Surrogate-model predictions

According to ML-estimated r²SCAN, migration of the O interstitial in C1 Si1 [P6₃mc] (4H, doubly positive) has a migration barrier of 2.94 eV.
At the ML-estimated HSE06 level, a nearest-neighbor S_O–Feᵢ pair in monoclinic HfO₂ shows a binding energy (S_O⁰ + Feᵢ⁰ -> (S_O-Feᵢ)⁰, positive if bound) of 0.46 eV.